Values estimated by a neural network for possibly hypothetical materials (not first-principles results)

With ML-r2SCAN meta-GGA, we obtain for GaAs (110) contacted by LaRh3 an interface energy E_int of -0.39 J/m².
With ML-r2SCAN meta-GGA, we obtain for Ge (111) contacted by MoNi4 an interface energy E_int of 0.22 J/m².
With ML-r2SCAN meta-GGA, we obtain for ZnSe (110) contacted by Ta2Si an interface energy E_int of 1.37 J/m².
Calculations on In2AsP (110) contacted by ZrGe2 with ML-r2SCAN meta-GGA yield an interface energy E_int of 0.36 J/m².
Calculations on CdSe (000-1) contacted by PtGa2 with ML-r2SCAN meta-GGA yield an interface energy E_int of 0.63 J/m².
With ML-r2SCAN meta-GGA, we obtain for ZnS (110) contacted by Ti2Pd an interface energy E_int of -0.03 J/m².
With ML-r2SCAN meta-GGA, we obtain for Rh2Si on ZnO(000-1) an interface energy E_int of 0.89 J/m².
Calculations on AlGaN2 (0001) contacted by ScIr with ML-r2SCAN meta-GGA yield an interface energy E_int of 1.21 J/m².
With ML-r2SCAN meta-GGA, we obtain for ZnTe (110) contacted by Yb3Ge5 an interface energy E_int of 0.00 J/m².
Calculations on GaAs (110) contacted by Ni with ML-r2SCAN meta-GGA yield an interface energy E_int of 0.87 J/m².
With ML-r2SCAN meta-GGA, we obtain for MoB on AlGaN2(000-1) an interface energy E_int of 2.10 J/m².
Calculations on InGaP2 (001) contacted by FeGe with ML-r2SCAN meta-GGA yield an interface energy E_int of 1.33 J/m².
Calculations on diamond (110) contacted by TaPt2 with ML-r2SCAN meta-GGA yield an interface energy E_int of 4.45 J/m².
With ML-r2SCAN meta-GGA, we obtain for 3C-SiC (110) contacted by Hf an interface energy E_int of 0.55 J/m².
Calculations on BP (001) contacted by PdGa with ML-r2SCAN meta-GGA yield an interface energy E_int of 1.18 J/m².
Calculations on Ta2C on Ge(111) with ML-r2SCAN meta-GGA yield an interface energy E_int of 1.28 J/m².
Calculations on InGaP2 (001) contacted by ZrB12 with ML-r2SCAN meta-GGA yield an interface energy E_int of 1.25 J/m².
Calculations on Ni2B on InGaAs2(110) with ML-r2SCAN meta-GGA yield an interface energy E_int of 1.22 J/m².
With ML-r2SCAN meta-GGA, we obtain for PdSn4 on AlGaAs2(001) an interface energy E_int of 0.66 J/m².
Calculations on SiGe (100) contacted by TiNi3 with ML-r2SCAN meta-GGA yield an interface energy E_int of 0.73 J/m².
With ML-r2SCAN meta-GGA, we obtain for Ge (110) contacted by Ti3Rh5 an interface energy E_int of 0.53 J/m².
Calculations on YIn3 on BeTe(110) with ML-r2SCAN meta-GGA yield an interface energy E_int of -0.01 J/m².
With ML-r2SCAN meta-GGA, we obtain for GaN (0001) contacted by ZrSi2 an interface energy E_int of 0.62 J/m².
With ML-r2SCAN meta-GGA, we obtain for SiGe (100) contacted by ZrGe an interface energy E_int of 1.23 J/m².